Approximate values from a learned model (not calculations)

When ZrPtNi4(1 0 0) (F-43m) is calculated with ML-r2SCAN+rVV10, the work function φ is 4.94 eV. When Y3Zn4Al7 (C2/m) is calculated with ML-DFT (r2SCAN), the unscreened plasma frequency is 3.58 eV. We ran ML-r2SCAN+rVV10 on Ga2As2Te5(0001) (P-3m1) and found that its specific surface energy is 0.17 J m-2. We ran ML-r2SCAN+D3 on amorphous Sb31Se32Te37 (remark: a learned potential made the glass) and found that its energy of formation (E_form) is -0.06 eV atom⁻¹. When AuPt on a HfO2 substrate, interfacial oxygen 7 nm⁻² is calculated with ML-DFT (r2SCAN) (remark: a learned potential made the glass; this method failed a lab check), the metal gate effective work function is 6.36 eV. We ran ML-r2SCAN and r2SCAN+rVV10 on MgGe2F6 (C2/c) and found that its total (electronic + ionic) dielectric constant is 7.0. When Sc4MgAgAl2 (Pmmn) is calculated with ML-DFT (r2SCAN), the predicted bandgap energy is 0.00 eV. When P21/c BaO2H2(001) on P2/c ZnWO4(010) is calculated with ML-r2SCAN+rVV10 (remark: this method failed a lab check), the work of interfacial separation is 0.84 J m-2. We ran ML-r2SCAN+rVV10 on Cs6PdTa4Br4F24 (P-1) and found that its predicted bandgap energy is 1.99 eV. When Ba3Mg11Cd2Se16 (C2221) is calculated with ML-r2SCAN+rVV10, the conduction-band effective mass is 0.31 m₀. When PdAs2 on InP(001) is calculated with ML-DFT (r2SCAN), the interfacial energy σ is 0.81 J m-2. We ran ML-hybrid DFT (HSE06) on amorphous Ge94Ti6 oxynitride with 8% N (remark: a learned potential made the glass) and found that its predicted Eg including tail states is 4.08 eV. We ran ML-hybrid DFT (HSE06) on ScSiO3(1 0 1) (P41212) (from the bulk band edges) and found that its ionization potential is 6.43 eV. We ran ML-HSE06+SOC on the In0.625Al0.1875Ga0.1875As/InxAl1−xP (x = 0.5625) heterojunction (substrate: GaAs(001)) (remark: this method failed a lab check) and found that its VBM of In0.625Al0.1875Ga0.1875As relative to In0.5625Al0.4375P is 0.81 eV. When Ca2NiRh3 (R-3m) is calculated with ML-DFT (r2SCAN), the formation energy is -0.41 eV atom⁻¹. We ran ML-r2SCAN+rVV10 on bilayer CaThCl6 (remark: this method failed a lab check) and found that its interlayer separation energy is 0.347 J m-2. We ran ML-HSE06+SOC on the MgS0.125Se0.8125Te0.0625/GaAs1−xSbx (x = 0.625) heterojunction (substrate: InP(110)) (remark: this method failed a lab check) and found that its VBM of MgS0.125Se0.8125Te0.0625 relative to GaAs0.375Sb0.625 is -2.16 eV. We ran ML-DFT (r2SCAN) on Ga2Cu7PdPt3 (P4/mmm) and found that its unscreened plasma frequency is 5.52 eV. We ran ML-r2SCAN on a learned potential's paths on migration of the niobium vacancy in Nb2PC (P63/mmc) (path: the easiest) and found that its migration energy is 3.54 eV. We ran ML-r2SCAN+rVV10 on RbAuNpSe3 (Cmcm) and found that its formation energy is -1.29 eV atom⁻¹. When FO2(0 1 -1) (P-1) is calculated with ML-r2SCAN+rVV10, the specific surface energy is 0.11 J m-2. We ran ML-DFT (PBEsol) on Ti10Ba3Sb3(11-21) (P-62m) and found that its work function φ is 3.07 eV. When TaISi (Pnma) is calculated with ML-r2SCAN+rVV10, the compression modulus is 42.6 GPa. When an Al_i center in aluminium tantalate (C2/m) is calculated with ML-r2SCAN with HSE06 band edges (remark: further charges may be stable), the (+/0) defect level above the top of the valence band is 4.99 eV. When an Ag3Sn contact to 3C-SiC(110) is calculated with ML-r2SCAN with HSE06 band edges (remark: this method failed a lab check), the electron barrier height is 0.60 eV. When BaAg2Au9(11-20) (R-3m) is calculated with ML-RPBE, the OH adsorption energy (RPBE) is -0.04 eV. When β-Al0.75Ga1.25O3/β-Al0.5In0.25Ga1.25O3 on β-Al0.25In0.25Ga1.5O3(010) is calculated with an ML model of a dielectric-dependent hybrid+SOC (remark: this method failed a lab check), the CBM of β-Al0.5In0.25Ga1.25O3 relative to β-Al0.75Ga1.25O3 is -0.51 eV. We ran ML-r2SCAN+U on Bi6Cd3Fe4O24 (P-1) and found that its mh* is 6.3 m₀. We ran ML-r2SCAN with HSE06 band edges on a Sc3RuC4 contact to BP(001) (remark: this method failed a lab check) and found that its electron barrier height is 0.80 eV. When a neutral Ac vacancy in Li2AcCu9 (P4/mbm) (Ac-rich) is calculated with ML-DFT (r2SCAN), the defect formation enthalpy ΔHf is 2.98 eV. We ran ML-r2SCAN+rVV10 on monolayer Sb2Te3 on Ni(100) and found that its unrelaxed work of separation W_sep is 2.68 J m-2. When amorphous zinc silicon oxide (Zn0.66Si0.34O1.34) is calculated with ML-r2SCAN+rVV10 (remark: a learned potential made the glass), the mass density (ρ) is 4.21 g/cm^3.